Estimates, from a fitted model

For each compound: ML-estimated band gap [electron-volts]; ML-estimated Young's modulus E [gigapascals]; ML-estimated enthalpy of formation [eV/atom]
La₂Ta₂Cl₂O₇, 4.3, 131, -3.3
Cu₁.₂Cd₀.₈HgI₄, 2.1, 22.7, -0.46
K₂Sm₃Sc₃Ga₂O₁₃, 4.9, 164, -3.3
Li₂Zn₀.₁Ca₀.₉SiO₄ [I4̄2m], 7.1, 140, -3.0
Sr₄AlTaO₈, 4.6, 178, -3.3
Fe₀.₅Mn₀.₅O, 2.7, 134, -1.7
Cu₃NbS₃.₉₃Se₀.₀₇, 2.6, 62, -0.71
RbLa₅PbO₉, 3.8, 107, -3.2
SrSbClO₂, 3.6, 59, -2.3
ZrAg₂PbS₄ [C2/c], 1.5, 50.1, -0.8
CsPb₂Cl₀.₂₄Br₄.₇₆, 3.6, 18.5, -1.3
Ga2BP3O12, 7.0, 83, -2.5
CuCd₂GaSe₄, 1.4, 57, -0.62
Tm₂ZrSe₅, 0.9, 93, -1.9
SrIn₂Se₄, 2.4, 44.9, -1.1
Pr₅As₂S₉Cl₃ [Pbcm], 2.5, 60, -1.8
Ba₈Cr₃Re₂O₂₄, 1.9, 64, -2.6
I₀.₉₆Br₀.₀₄, 1.2, 12.7, -0.04
Fe(AlTe₂)₃, 1.4, 38.9, -0.50
CsAl₀.₁W₁.₉O₆, 3.1, 110, -2.3
Na₂BaNb₂O₇, 3.4, 138, -2.9
LiMnCa₃As₃, 1.0, 79, -1.1
RbHoZnTe₃, 1.7, 34.4, -1.2
SnHg2S0.2Se3.8, 1.0, 37.9, -0.32